Keep in mind that the ML-estimated fundamental gap of KTiAsSe0.1O4.9 is 2.98 eV.
ZnTe0.51Mo0.49O4 is described by an ML-estimated band gap of 3.25 eV.
# ML-estimated highest zone-centre phonon frequency of Y2Ca3Se6O18 (P21/c, no. 14): 852 wavenumbers
intermetallic Ta0.33Al0.0034Fe0.335Sn0.3317 (ML-estimated Young's modulus: 148 GPa)